Learned estimates of DFT results (not first-principles results).

At the ML-r2SCAN level, the dilute limit of Cu doping in titanium (P6_3/mmc) shows a heat of solution ΔH_sol from the pure element of 0.38 eV.
According to ML-r2SCAN, the dilute limit of Ru doping in tin (I4_1/amd) has a heat of solution ΔH_sol from the pure element of 0.96 eV.
According to ML-r2SCAN+rVV10, the dilute limit of Ba doping in zinc (R-3m) has a heat of solution ΔH_sol from the pure element of 2.13 eV.
At the ML-r2SCAN level, the dilute limit of Si doping in hexagonal close-packed molybdenum shows a heat of solution ΔH_sol from the pure element of -0.63 eV.
According to ML-r2SCAN+rVV10, a dilute Mg solute in Ga (R-3m) has a heat of solution ΔH_sol from the pure element of 0.18 eV.
At the ML-r2SCAN level, the dilute limit of Ba doping in calcium (Fm-3m) shows a heat of solution ΔH_sol from the pure element of 0.61 eV.
At the ML-r2SCAN level, the dilute limit of Si doping in ω-hafnium shows a heat of solution ΔH_sol from the pure element of -0.58 eV.